Rough figures, taken from calculations and perturbed at random

approximate HSE06 run on SiC, mobile interstitial Cu [+1], 3C finished: migration barrier (in all three dimensions) = 1.58 eV
approximate HSE06 run on HfO2 [Pca21], 1NN complex of substitutional Zr on the Hf site with the O vacancy finished: stabilization energy of the pair in Zr_Hf(0) + v_O(-1) → Zr_Hf–v_O(-1) = 0.55 eV
approximate HSE06 run on α-Al2O3, extra H atom between lattice sites immediately neighbouring the Ti_Al substitutional defect finished: binding energy (positive if they attract) (Fermi level at mid-gap) = 0.42 eV
approximate HSE06 run on baddeleyite (ZrO2), single Si atom replacing Zr with a single Ti atom replacing Zr as its nearest neighbour finished: energy of the +1/0 transition below the conduction band bottom = 4.39 eV